These calculated values have been blurred a little, so none is exact

Within approximate HSE06, H at an interstitial site adjacent to a Si atom occupying a Hf lattice site in HfO₂ in Pca2₁, orthorhombic is found to have a transition level ε(1+/1−) measured from the VBM of 3.9 eV.

A Ga atom occupying a Si lattice site adjacent to a Ga atom occupying a Si lattice site in 4H-SiC was studied in approximate HSE06, where its complex binding energy (> 0 is attractive) for Fermi energy at the valence band edge equals 0.48 eV.